| crystal | symmetry | method | estimated band gap [eV] |
|---|---|---|---|
| Ti₆Co₅Zn | Immm, #71 | ML-DFT-HSE06 | 0.00 |
| K₂BaF₄ | I4/mmm, #139 | ML-DFT-HSE06 | 7.60 |
| LiGaS₂Te₆ | C2, #5 | ML-HSE06+D3 | 0.89 |
| AgCuRuO₄ | Imma, #74 | ML-DFT-HSE06 | 0.85 |